{"compound": "Pt4Ru5(100) surface", "space_group": "P42/n", "method": "ML-RPBE", "RPBE adsorption energy of O [eV]": 0.25}
{"compound": "Hg2Rh3Ti(01-12) surface", "space_group": "P-3m1", "method": "ML-RPBE", "RPBE adsorption energy of N [eV]": -0.16}